Calculated results with some random noise added

Within approximate HSE06, the Al_Zr-Sr_Zr pair in monoclinic ZrO2 (remark: the host may rearrange around Al_Zr–Sr_Zr(0); the host may rearrange around Sr_Zr(0)) is found to have a binding energy of the complex formed via Al_Zr(0) + Sr_Zr(0) → Al_Zr–Sr_Zr(0) of 1.33 eV.

Sc on the Hf sublattice with substitutional Al on the Hf site as its nearest neighbour in monoclinic HfO2 [P21/c] was studied in approximate HSE06, where its binding energy of the complex formed via Al_Hf(-1) + Sc_Hf(-1) → Al_Hf–Sc_Hf(-2) equals 0.14 eV.

Within approximate HSE06, Al on Si's site next to a vacancy of Si in diamond cubic Si [Fd-3m] is found to have an energy lowering upon pairing, Al_Si(-1) + v_Si(0) → Al_Si–v_Si(-1) of 1.48 eV.

A single F interstitial adjacent to one Al atom in place of a host Si atom in 4H-SiC [P63mc] was studied in approximate HSE06, where its pair binding energy (Al_Si(-1) + F_i(+1) → Al_Si–F_i(0)) equals 1.4 eV.

A complex of the Mg_Hf substitutional defect and the Ta-on-Hf substitution at nearest-neighbour separation in HfZrO4 [Pc] (an ordered alloy) was studied in approximate HSE06 (remark: the host may rearrange around Mg_Hf–Ta_Hf(+2); the host may rearrange around Mg_Hf(+1); a lower state of Mg_Hf(+1) may be missing), where its complex binding energy, Mg_Hf(+1) + Ta_Hf(+1) → Mg_Hf–Ta_Hf(+2) equals -0.09 eV.

A complex of S in place of one O atom and a Na interstitial in α-quartz SiO2 was studied in approximate HSE06 (remark: S_O–Na_i(+3) may not be converged; the host may rearrange around S_O–Na_i(+3); S_O(+2) may not be converged; the host may rearrange around S_O(+2)), where its energy lowering upon pairing, S_O(+2) + Na_i(+1) → S_O–Na_i(+3) equals -1.76 eV.

Within approximate HSE06, H at an interstitial site adjacent to substitutional Fe on the Ga site in wurtzite GaN is found to have a stabilization energy of the pair in Fe_Ga(0) + H_i(+1) → Fe_Ga–H_i(+1) of 0.13 eV.

Within approximate HSE06, a single Si atom replacing In directly beside a single Si atom replacing In in bixbyite In2O3 is found to have a binding energy when E_F lies at mid-gap of 0.94 eV.